Q: What does ML-r2SCAN give for SiGe(001) covered by NiB?
A: The γ_int is 0.65 J/m^2.

Task: estimate the ML-HSE06 with spin–orbit coupling result for InAs/Si0.46875Ge0.53125 on Ge(110) (remark: this method failed a lab check).
Answer: conduction-band edge of the second layer above that of the first layer 0.44 eV

Q: What does ML-r2SCAN, quasi-harmonic to first order give for Rh₆PdNi₁₂Sc₆ (space group Pmma)?
A: The r²SCAN orientation-averaged coefficient of linear thermal expansion at 300 K is 10.7 ppm/K.

Q: What does ML-r2SCAN+rVV10, averaged at 300 K give for C₈H₄N₄O₂Pb (space group C222₁)?
A: The direction-averaged hole mass is 4.2 m_e.

Q: What does ML-r2SCAN give for the Ti–Sn exchange defect in Sn₆Cu₆Ti (space group P6/mmm) (charge: 0)?
A: The formation energy of a close antisite pair is 1.38 eV.

Task: estimate the ML-r2SCAN result for Ni₃₁Fe (space group I4/mmm).
Answer: bare plasma frequency ωpl 5.99 eV

Q: What does ML-r2SCAN+U and PBEsol+U give for ScFeCaO₆ (space group P312)?
A: The high-frequency dielectric constant is 8.0.

Q: What does ML-r2SCAN+rVV10 give for the (001) facet of Sb₂BS₂ (space group C2/m)?
A: The surface energy σ is 0.17 J/m^2.

Q: What does ML-r2SCAN give for GaPt₃Fe₂ (space group Im3̄)?
A: The estimated E_gap is 0.00 eV.

Q: What does ML-r2SCAN give for the (100) facet of Al₆Zr₃SeS₂N₆ (space group P4/mmm)?
A: The work function Φ is 3.79 eV.

Q: What does ML-r2SCAN give for Ta19C20 (space group I4/m)?
A: The bare plasma frequency ωpl is 5.39 eV.

Task: estimate the ML-r2SCAN result for AgCuSb2Te4 (space group I-4).
Answer: isotopically pure average lattice thermal conductivity at 300 K (r2SCAN, BTE) 0.99 W/mK

Task: estimate the ML-r2SCAN+rVV10 result for amorphous Al–La–O–N (34.5 at.% Al, 9.2 at.% La, 38.3 at.% O and 18 at.% N) (remark: a learned potential made the glass).
Answer: formation energy relative to the pure elements -2.68 eV/atom

Task: estimate the ML model of a dielectric-dependent hybrid with spin–orbit coupling result for the β-Ga₁.₂₅Al₀.₇₅O₃/β-Al₁.₂₅In₀.₅Ga₀.₂₅O₃ heterojunction, strained to β-Ga₂O₃ (2̄01) (remark: this method failed a lab check).
Answer: conduction-band edge of the second layer above that of the first layer 0.05 eV

Q: What does ML-r2SCAN give for Ga₁₂MgO₁₉ (space group P6₃mc) (remark: without LO-TO splitting)?
A: The highest optical phonon frequency at Γ is 770 1/cm.

Q: What does ML-r2SCAN+U+rVV10 give for Li4MoBr6F (space group F-43m)?
A: The estimated E_gap is 3.27 eV.